Estimates from a network trained on simulations for materials that may not exist (not simulated directly)

[ML-r2SCAN] O10PuTeW2 [Aea2], at 300 K: median mean free path of heat-carrying phonons = 11.1 nm